Estimates for ideal, clean interfaces

Formula	Functional	Remark	Result
LiPb (11-20) [R-3m] on SrGa4 (101) [I4/mmm]	ML-estimated r²SCAN+rVV10	-	work of separation per unit area 1.2 J/m²
P4/mmm FePt(001) on Pnma Co2Si(001)	ML-estimated r²SCAN+rVV10	-	work of separation per unit area 4.2 J/m²
Zr (0001)–Na2O (110) interface	ML-estimated r²SCAN+rVV10	this method failed a lab check: a work of adhesion's change between two substrates	interface separation energy 1.9 J/m²
TbHg (100) [Pm-3m] on TbNiSb (110) [F-43m]	ML-estimated r²SCAN+rVV10	this method failed a lab check: work of separation	work of separation per unit area 2.1 J/m²